{"formula": "Ga(010) contact to 1L-MoTe2", "xc": "ML-r²SCAN+rVV10", "energy per unit area to separate the interface into unrelaxed slabs [J m⁻²]": 0.64}
{"formula": "Sn(100) contact to 1L-WSSe (Se side down)", "xc": "ML-r²SCAN+rVV10", "energy per unit area to separate the interface into unrelaxed slabs [J m⁻²]": 0.39}